Surrogate-model predictions

Q: What does surrogate HSE06 give for a Se dopant on an O site complexed with an In dopant on a Hf site in m-hafnium oxide?
A: The binding energy (positive if they attract) (Fermi level at mid-gap) is 0.56 eV.

Task: estimate the ML-estimated HSE06 result for interstitial F complexed with a Ti dopant on a C site in 4H-silicon carbide.
Answer: binding energy (positive if they attract) (Ti_C(0) + F_i(+1) → Ti_C–F_i(+1)) 1.78 eV